A fitted model's guesses:

We ran ML-r²SCAN+rVV10 on Pnma YF3(101) on F-43m CdTe(111)A, fit 2 (remark: this method failed a lab check) and found that its work of separation is 0.45 J/m².
When Imma Zn2SnO4(101) [spinel (111)] on I4/mmm SnF4(001) is calculated with ML-r²SCAN+rVV10 (remark: this method failed a lab check), the work of separation is 0.48 J/m².
We ran ML-r²SCAN+rVV10 on the Te₄O₉(0001) (R-3)/Y₃TaO₇(010) (C222₁) interface (remark: this method failed a lab check) and found that its work of separation is 0.92 J/m².
When the lithium(110) (Im-3m)/PdHg(110) (P4/mmm) interface is calculated with ML-r²SCAN+rVV10 (remark: this method failed a lab check), the work of separation is 2.05 J/m².
When the trinickel phosphide (110) (I-4)/beryllium sulfide (110) (F-43m) interface is calculated with ML-r²SCAN+rVV10 (remark: this method failed a lab check), the work of separation is 0.81 J/m².
When Fm-3m CaS(100) on Pnma BiCuS2(001) is calculated with ML-r²SCAN+rVV10 (remark: this method failed a lab check), the work of separation is 0.52 J/m².
When the copper aluminum ditelluride (110) (I-42d)/lanthanum yttrium oxide (100) (Pnma) interface is calculated with ML-r²SCAN+rVV10 (remark: this method failed a lab check), the work of separation is 1.34 J/m².
We ran ML-r²SCAN+rVV10 on the Cu₆Sn₅(001) (C2/c)/tetraindium triselenide (100) (Pnnm) interface, lattice match 2 (remark: this method failed a lab check) and found that its work of separation is 0.97 J/m².
We ran ML-r²SCAN+rVV10 on the samarium(0001) (P6₃/mmc)/zinc rhodium oxide (111) (Fd-3m) interface (remark: this method failed a lab check) and found that its work of separation is 4.58 J/m².
We ran ML-r²SCAN+rVV10 on the copper(I) chloride (110) (F-43m)/PaAs(100) (Fm-3m) interface (remark: this method failed a lab check) and found that its work of separation is 1.25 J/m².
We ran ML-r²SCAN+rVV10 on the thallium bromide (110) (Pm-3m)/SrAgP(0001) (P6₃/mmc) interface (remark: this method failed a lab check) and found that its work of separation is 0.82 J/m².
When I4/mcm Fe2B(101) on I-42d AgGaS2(110) is calculated with ML-r²SCAN+rVV10 (remark: this method failed a lab check), the work of separation is 1.82 J/m².
We ran ML-r²SCAN+rVV10 on the Cu₆Sn₅(100) (C2/c)/copper aluminum ditelluride (110) (I-42d) interface (remark: this method failed a lab check) and found that its work of separation is 0.86 J/m².
We ran ML-r²SCAN+rVV10 on Im-3m Nb(111) on Pnma Sb2Se3(100) (remark: this method failed a lab check) and found that its work of separation is 3.12 J/m².
We ran ML-r²SCAN+rVV10 on the strontium carbonate (001) (Pnma)/magnesium heptaboride (010) (Imma) interface (remark: this method failed a lab check) and found that its work of separation is 1.26 J/m².
We ran ML-r²SCAN+rVV10 on the cobalt monogermanide (001) (C2/m)/SiGe(110) (F-43m) interface (remark: this method failed a lab check) and found that its work of separation is 3.13 J/m².
When the CoSn(10-10) (P6/mmm)/zinc diarsenide (100) (P2₁/c) interface is calculated with ML-r²SCAN+rVV10 (remark: this method failed a lab check), the work of separation is 1.60 J/m².
When the zirconium dodecaboride (110) (Fm-3m)/lanthanum fluorosulfide (001) (P4/nmm) interface is calculated with ML-r²SCAN+rVV10 (remark: this method failed a lab check), the work of separation is 1.27 J/m².
We ran ML-r²SCAN+rVV10 on the SnSb₂Te₄(0001) (R-3m)/LiPd(10-10) (P-6m2) interface (remark: this method failed a lab check) and found that its work of separation is 1.43 J/m².
When P63mc MgTe(10-10) on Fm-3m Cu(110), fit 4 is calculated with ML-r²SCAN+rVV10 (remark: this method failed a lab check), the work of separation is 1.36 J/m².
When the gold(110) (Fm-3m)/CaB₂S₄(001) (Pbcn) interface is calculated with ML-r²SCAN+rVV10 (remark: this method failed a lab check), the work of separation is 0.57 J/m².
When the scandium monoselenide (100) (Fm-3m)/Sr₄As₂O(001) (I4/mmm) interface is calculated with ML-r²SCAN+rVV10 (remark: this method failed a lab check), the work of separation is 0.64 J/m².
When the silicon ditelluride (0001) (P-3m1)/gallium selenide (0001) (P6₃/mmc) interface, lattice match 2 is calculated with ML-r²SCAN+rVV10 (remark: this method failed a lab check), the work of separation is 0.23 J/m².
We ran ML-r²SCAN+rVV10 on the beryllium telluride (100) (F-43m)/titanium cobalt antimonide (110) (F-43m) interface (remark: this method failed a lab check) and found that its work of separation is 1.58 J/m².
When the titanium disilicide (010) (Cmcm)/germanium selenide (100) (Pnma) interface is calculated with ML-r²SCAN+rVV10 (remark: this method failed a lab check), the work of separation is 1.53 J/m².
When the manganese telluride (10-10) (P6₃/mmc)/YRh₂(100) (Fd-3m) interface is calculated with ML-r²SCAN+rVV10 (remark: this method failed a lab check), the work of separation is 2.19 J/m².
When the barium telluride (100) (Fm-3m)/RbHoS₂(0001) (R-3m) interface is calculated with ML-r²SCAN+rVV10 (remark: this method failed a lab check), the work of separation is 0.14 J/m².
We ran ML-r²SCAN+rVV10 on P41212 TeO2(110) on Fd-3m Ge(110), fit 2 (remark: this method failed a lab check) and found that its work of separation is 0.98 J/m².
We ran ML-r²SCAN+rVV10 on the lanthanum(0001) (P6₃/mmc)/calcium tungstate (001) (I4₁/a) interface, lattice match 2 (remark: this method failed a lab check) and found that its work of separation is 1.58 J/m².
We ran ML-r²SCAN+rVV10 on the LaPd₃(111) (Pm-3m)/tungsten(100) (Pm-3n) interface (remark: this method failed a lab check) and found that its work of separation is 3.79 J/m².
When the Ti₂Se(010) (Pnnm)/tellurium(10-10) (P3₁21) interface is calculated with ML-r²SCAN+rVV10 (remark: this method failed a lab check), the work of separation is 2.28 J/m².
We ran ML-r²SCAN+rVV10 on P63mc MoN(10-10) on F-43m GaAs(110) (remark: this method failed a lab check) and found that its work of separation is 1.56 J/m².